Surrogate-model predictions

Calculations on RbErO<sub>2</sub>(10-14)/YOF(0001) with ML-r2SCAN+rVV10 yield a work of separation of 0.6 J/m².

Calculations on BaNbO<sub>3</sub>(100)/Ge(100) with ML-r2SCAN+rVV10 (remark: this method failed a lab check: work of separation) yield a work of separation of 2 J/m².

Calculations on C2/c SnNb2O6(100) on P-3m1 BaMg2Sb2(0001) with ML-r2SCAN+rVV10 yield a work of separation of 0.5 J/m².

With ML-r2SCAN+rVV10, we obtain for ScVO<sub>4</sub>(110)/NiWO<sub>4</sub>(120) a work of separation of 1.2 J/m².

Calculations on SrCaGe(001)/TlF(100) with ML-r2SCAN+rVV10 yield a work of separation of 0.5 J/m².

Calculations on Ti<sub>3</sub>SiC<sub>2</sub>(0001)/RbTbSe<sub>2</sub>(0001) with ML-r2SCAN+rVV10 (remark: this method failed a lab check: work of separation) yield a work of separation of 0.6 J/m².

With ML-r2SCAN+rVV10, we obtain for tetragonal PbTiO<sub>3</sub>(100)/InGaN<sub>2</sub>(100) [wurtzite (11-20)] a work of separation of 2.7 J/m².

With ML-r2SCAN+rVV10, we obtain for PrH<sub>2</sub>(110)/PaIr<sub>3</sub>(110) a work of separation of 3.8 J/m².

Calculations on fcc Co(100)/Pt(100) with ML-r2SCAN+rVV10 yield a work of separation of 5 J/m².

With ML-r2SCAN+rVV10, we obtain for Sb(0001) deposited on zircon-structured YVO<sub>4</sub>(110) (remark: this method failed a lab check: a work of adhesion's change between two substrates) a work of separation of 0.3 J/m².

With ML-r2SCAN+rVV10, we obtain for SiS<sub>2</sub>(110)/PrOCl(001) a work of separation of 0.2 J/m².

Calculations on HfC(100)/YNi<sub>2</sub>(111) with ML-r2SCAN+rVV10 yield a work of separation of 2.5 J/m².

With ML-r2SCAN+rVV10, we obtain for TiB(101)/Ta(110) a work of separation of 4.5 J/m².

With ML-r2SCAN+rVV10, we obtain for Pnma PtSi(100) on Pm-3m SrMg(110) a work of separation of 2.6 J/m².

With ML-r2SCAN+rVV10, we obtain for VFeSb(110)/tetragonal BaTiO<sub>3</sub>(110) a work of separation of 2 J/m².

Calculations on CoPt(001)/NbRh<sub>3</sub>(111) with ML-r2SCAN+rVV10 yield a work of separation of 4.5 J/m².

Calculations on Pt<sub>2</sub>Si(101)/BaAl<sub>2</sub>O<sub>4</sub>(0001) with ML-r2SCAN+rVV10 (remark: this method failed a lab check: work of separation) yield a work of separation of 1.2 J/m².

Calculations on Im-3m Ta(110) on P6/mmm CoSn(0001) with ML-r2SCAN+rVV10 yield a work of separation of 4.9 J/m².

Calculations on CuMnAs(001)/BaO(100) with ML-r2SCAN+rVV10 (remark: this method failed a lab check: work of separation) yield a work of separation of 1.2 J/m².

Calculations on ScPt<sub>3</sub>(100)/La<sub>2</sub>O<sub>2</sub>S(01-11) with ML-r2SCAN+rVV10 (remark: this method failed a lab check: work of separation) yield a work of separation of 1.6 J/m².

Calculations on Be(0001)/Ba<sub>2</sub>In<sub>2</sub>O<sub>5</sub>(100) with ML-r2SCAN+rVV10 (remark: this method failed a lab check: work of separation) yield a work of separation of 2.7 J/m².

Calculations on MnAl(201)/La<sub>2</sub>TiO<sub>5</sub>(001) with ML-r2SCAN+rVV10 (remark: this method failed a lab check: work of separation) yield a work of separation of 1.6 J/m².

Calculations on CaCN<sub>2</sub>(01-12)/SrTa<sub>2</sub>O<sub>6</sub>(001) with ML-r2SCAN+rVV10 yield a work of separation of 0.8 J/m².

With ML-r2SCAN+rVV10, we obtain for NdCd(111)/V(110) a work of separation of 2.9 J/m².

With ML-r2SCAN+rVV10, we obtain for Pm-3m LiTl(100) on I41/amd TiO2(101) (remark: this method failed a lab check: work of separation) a work of separation of 1.6 J/m².

With ML-r2SCAN+rVV10, we obtain for Ti<sub>5</sub>Al<sub>2</sub>C<sub>3</sub>(0001)/LiTl(100) a work of separation of 2.6 J/m².

Calculations on Ce(001) deposited on V-terminated cubic perovskite-structured SrVO<sub>3</sub>(001) with ML-r2SCAN+rVV10 (remark: this method has passed no lab check, and failed one on pairs that react) yield a work of separation of 3.1 J/m².

Calculations on WN(10-10)/CoB(001) with ML-r2SCAN+rVV10 yield a work of separation of 2.4 J/m².

Calculations on V<sub>2</sub>AlC(0001)/rhombohedral Al<sub>2</sub>O<sub>3</sub>(01-12) with ML-r2SCAN+rVV10 (remark: this method failed a lab check: work of separation) yield a work of separation of 2.4 J/m².

Calculations on Pbam Y4C5(010) on F-43m GaN(110) with ML-r2SCAN+rVV10 (remark: this method failed a lab check: work of separation) yield a work of separation of 2.1 J/m².

With ML-r2SCAN+rVV10, we obtain for Ag(110)/ScPdSb(110) (remark: this method failed a lab check: work of separation) a work of separation of 1.7 J/m².

With ML-r2SCAN+rVV10, we obtain for MgMoN<sub>2</sub>(10-12)/MgAl<sub>2</sub>O<sub>4</sub>(100) a work of separation of 1.9 J/m².